A fitted model's guesses for possibly hypothetical materials:

ML-r2SCAN+rVV10 run on cubic ceria(110) grown on hexagonal indium nitride (11-20) finished: interface dipole = -1.46 eV
ML-r2SCAN+rVV10 run on hexagonal molybdenum diselenide (0001) grown on orthorhombic silver thiophosphate (100) finished: interface dipole = -0.34 eV